Crystal & Space group & System & Functional & Remark & Result \\
\hline
CaCo7O12 & Im-3 & neutral Ca vacancy, Ca-rich & ML-r²SCAN+U & - & formation energy 9.15 eV \\
TiTa/a-HfO$_{2}$ gate stack & - & - & ML-r2SCAN & a learned potential made the glass & rigid work of separation 3.84 J/m² \\
quartz-structured SiO$_{2}$(0001)–Ag(001) interface & - & - & ML-r²SCAN+rVV10 with HSE06 band edges & - & electron injection barrier 1.93 eV \\
Si$_{0.5}$Ge$_{0.5}$/Si$_{0.3125}$Ge$_{0.6875}$, (110) orientation, at the in-plane lattice constant of In$_{0.0625}$Ga$_{0.9375}$As & - & - & ML-HSE06 + SOC & this method failed a lab check & valence-band edge of Si$_{0.5}$Ge$_{0.5}$ above that of Si$_{0.3125}$Ge$_{0.6875}$ -0.12 eV \\
orthorhombic AlMnO$_{5}$Sc & Pbam, #55 & - & ML-r²SCAN+U & - & hole effective mass m$_{p}$* 3.5 m₀ \\
orthorhombic ordered Hf$_{0.5}$Zr$_{0.5}$AsSe & Imm2, #44 & (010) slab & ML-r2SCAN & - & γ$_{surf}$ 0.57 J/m² \\
amorphous hafnium lutetium oxynitride (Hf$_{0.8}$Lu$_{0.2}$O$_{1.267}$N$_{0.422}$) & - & - & ML-r²SCAN+rVV10 & a learned potential made the glass & tensile modulus 151 GPa \\
monolayer PbI2 on ZrN(100) & - & - & ML-r²SCAN+rVV10 & - & unrelaxed W$_{sep}$ 1.53 J/m² \\
monoclinic Bi$_{4}$LiNb$_{3}$O$_{14}$ & C2/c, #15 & - & ML-r²SCAN, without spin-orbit coupling, over all directions & - & CBM effective mass 1.52 m₀ \\
amorphous W$_{0.43}$B$_{0.43}$Al$_{0.14}$ & - & - & ML-r2SCAN & a learned potential made the glass; the modulus is about 15% above a fully relaxed glass's & tensile modulus 266 GPa \\
monoclinic potassium tetrafluorocobaltate(II) & C2/m, #12 & (001) slab & ML-r²SCAN+rVV10 & - & ionization potential 3.98 eV \\
monoclinic barium diselenide & C2/c, #15 & N at the Se position (N$_{Se}$), Δμ at the growth limit of lowest defect ΔH$_{f}$ & ML-r²SCAN+rVV10 with HSE06 band edges & further charges may be stable & energy of defect formation with the Fermi level at the gap centre 4.15 eV \\
amorphous Si49Ta24Zn15Ga12 oxide & - & - & ML-r2SCAN & a learned potential made the glass & static relative permittivity 7.7 \\
trigonal Be$_{8}$C$_{3}$MgN$_{2}$ & P-3m1, #164 & (01-11) slab & ML-r²SCAN+rVV10 & - & ionization potential 3.46 eV \\
Mn2Al6Ga6Ag & P4/mmm & Ag migration by the vacancy mechanism, path: the easiest & ML-r²SCAN on a learned potential's paths & - & migration energy barrier 1.24 eV \\
rhombohedral Ca$_{4}$MnO$_{12}$Re$_{2}$ & R-3m, #166 & neutral O vacancy (V$_{O}$), O-rich & ML-r2SCAN & - & formation energy 3.77 eV \\